# ML estimates for materials that may not exist

compound; space group; method; result
Ba7Zn3Mo5O22; I-42m; ML-r2SCAN+U; CBM effective mass 2.51 mₑ
Sr2CeMnO6 (11-1) surface; P21/c; ML-r2SCAN+U+rVV10; ionization energy 5.31 eV